crystal & space group & case & method & result \\
\hline
Pm-3m HoTl(111) on Fm-3m Ir(111) & - & - & ML-r2SCAN+rVV10 & shortest distance across 2.68 Å \\
Pd3SO6 & R-3 & at 300 K & ML-r2SCAN+U & median free path (heat carriers) 62 nm \\
Ba₆Li₂Nb₂Mo₂C₃O₂₃ & P-1 & - & ML-DFT-HSE06 & predicted least direct gap 3.29 eV \\
Ti4CuRh & I422 & - & ML-DFT-r2SCAN & interband ε2 (2 eV) 22.4 \\
Ti₃Tc₂Ga & P4/mmm & - & ML-DFT-r2SCAN & resistivity times mean free path 14.5 ×10⁻¹⁶ Ω m² \\
MgBiScTe₄ & I-4 & - & ML-r2SCAN+rVV10 and r2SCAN & largest longitudinal e 0.32 C/m² \\
TlTi₂NbO₈ & P2₁ & - & ML-DFT-r2SCAN & formation energy with spin-orbit coupling -2.63 eV/atom \\
SrZrPt2Ga2 & P-3m1 & - & ML-DFT-r2SCAN & reflectance (450 nm) 45.5 % \\